Estimates for ideal, clean interfaces

Formula & Theory & Remark & Result \\
\hline
orthorhombic FeAl$_{3}$Si$_{2}$ (001) grown on cubic NiMnSb (100) & ML-r2SCAN+rVV10 & - & ideal work of separation (W$_{sep}$) 3.6 J m-2 \\
orthorhombic ScSi (010) grown on monoclinic V$_{2}$Se$_{9}$ (110) & ML-r2SCAN+rVV10 & this method failed a lab check: work of separation & ideal work of separation (W$_{sep}$) 1.9 J m-2 \\
Fm-3m LaMg3(100) on C2/m Ca3V2O8(100) & ML-r2SCAN+rVV10 & this method failed a lab check: work of separation & ideal work of separation (W$_{sep}$) 1.2 J m-2 \\
trigonal SrMg$_{2}$Bi$_{2}$ (0001) grown on tetragonal AgLaOS (102) & ML-r2SCAN+rVV10 & - & ideal work of separation (W$_{sep}$) 1 J m-2 \\
cubic NdB$_{6}$ (111) grown on D019 Ti$_{3}$Al (20-21) & ML-r2SCAN+rVV10 & - & ideal work of separation (W$_{sep}$) 3.1 J m-2 \\
hexagonal MoSe$_{2}$ (0001) grown on cubic PbSe (111) & ML-r2SCAN+rVV10 & - & ideal work of separation (W$_{sep}$) 0.3 J m-2 \\
cubic Laves phase MgCu$_{2}$ (100) grown on triclinic HfZrO$_{4}$ (101) [baddeleyite (-101)] & ML-r2SCAN+rVV10 & this method failed a lab check: work of separation & ideal work of separation (W$_{sep}$) 1.5 J m-2 \\
cubic BaO (100) grown on orthorhombic perovskite YScO$_{3}$ (100) & ML-r2SCAN+rVV10 & - & ideal work of separation (W$_{sep}$) 1 J m-2 \\
Pnma YCuS2(100) on Pm-3m KMgH3(100) & ML-r2SCAN+rVV10 & - & ideal work of separation (W$_{sep}$) 0.3 J m-2 \\
cubic YP (100) grown on cubic KZnF$_{3}$ (100) & ML-r2SCAN+rVV10 & this method failed a lab check: work of separation & ideal work of separation (W$_{sep}$) 1.2 J m-2 \\
cubic LaPt$_{2}$ (111) grown on trigonal Ta$_{2}$C (01-11) & ML-r2SCAN+rVV10 & - & ideal work of separation (W$_{sep}$) 3 J m-2 \\
L12 VRh$_{3}$ (100) grown on cubic CuI (100) & ML-r2SCAN+rVV10 & this method failed a lab check: work of separation & ideal work of separation (W$_{sep}$) 2 J m-2 \\
Pm-3n Nb3Sn(110) on Pca21 ZrO2(110) & ML-r2SCAN+rVV10 & this method failed a lab check: work of separation & ideal work of separation (W$_{sep}$) 2.5 J m-2 \\
CuAl2-structured Mo$_{2}$B (101)–Tl (0001) interface & ML-r2SCAN+rVV10 & this method has passed no lab check, and failed one on pairs that react & separation work 2 J m-2 \\
cubic YZn (100) grown on orthorhombic Mg$_{2}$SiO$_{4}$ (100) & ML-r2SCAN+rVV10 & this method failed a lab check: work of separation & ideal work of separation (W$_{sep}$) 1.3 J m-2 \\
face-centered cubic Rh (100) grown on tetragonal AgIn$_{5}$Se$_{8}$ (001) & ML-r2SCAN+rVV10 & this method failed a lab check: work of separation & ideal work of separation (W$_{sep}$) 1.9 J m-2 \\
trigonal AlPO$_{4}$ (10-10) grown on orthorhombic FeSe$_{2}$ (010) & ML-r2SCAN+rVV10 & - & ideal work of separation (W$_{sep}$) 0.7 J m-2 \\
cubic CdS (100) grown on tetragonal AlInP$_{2}$ (001) [zincblende (100)] & ML-r2SCAN+rVV10 & - & ideal work of separation (W$_{sep}$) 2.1 J m-2 \\
cubic Mo$_{3}$Si (100) grown on cubic Fe (111) & ML-r2SCAN+rVV10 & - & ideal work of separation (W$_{sep}$) 4.6 J m-2 \\
hexagonal Cr$_{2}$AlC (0001) grown on cubic Nb$_{3}$Ge (111) & ML-r2SCAN+rVV10 & - & ideal work of separation (W$_{sep}$) 4.2 J m-2 \\
hexagonal VP (10-10) grown on anti-ThCr2Si2-type La$_{2}$BiO$_{2}$ (103) & ML-r2SCAN+rVV10 & - & ideal work of separation (W$_{sep}$) 1 J m-2 \\
P42/mnm SnO2(110) on Fm-3m Tl2PtCl6(110) & ML-r2SCAN+rVV10 & - & ideal work of separation (W$_{sep}$) 0.5 J m-2 \\
A15 W (110) grown on cubic SrTl (100) & ML-r2SCAN+rVV10 & - & ideal work of separation (W$_{sep}$) 2.7 J m-2 \\
rhombohedral BaTiF$_{6}$ (10-10) grown on β-CdUO$_{4}$ (010) & ML-r2SCAN+rVV10 & - & ideal work of separation (W$_{sep}$) 0.5 J m-2 \\